compound & space group & system & method & remark & result \\
\hline
La6Y11TaO28 & C2 & - & ML-r²SCAN & - & effective mass of holes 6.6 m0 \\
BiSbSe$_{2}$S(20$\bar{2}$1) slab & P$\bar{6}$m2 & from the bulk band edges & ML-HSE & - & IP 5.31 eV \\
MgAg$_{2}$SiS$_{4}$ & Pmn2$_{1}$ & - & ML-r²SCAN & - & high-frequency dielectric constant ε$_{∞}$ (r2SCAN) 5.22 \\
a-In$_{28.3}$Ga$_{7.5}$Zr$_{3.5}$O$_{60.7}$ & - & - & ML-r²SCAN+rVV10 & a learned potential made the glass & Young modulus 111 GPa \\
NiPr$_{4}$CaSr$_{2}$O$_{10}$(10$\bar{2}$) slab & P$\bar{1}$ & from the bulk band edges & ML-r²SCAN+U & 4f levels left out & IP 4.10 eV \\
K3ZrPu2O9 & P-3m1 & - & ML-r²SCAN & - & effective mass of holes 5.2 m0 \\
RaCu2As3F23 & P1 & - & ML-HSE & - & predicted E$_{g}$ 3.07 eV \\
PuSiCl & C2/m & - & ML-r²SCAN+rVV10 & - & ħω_p 1.12 eV \\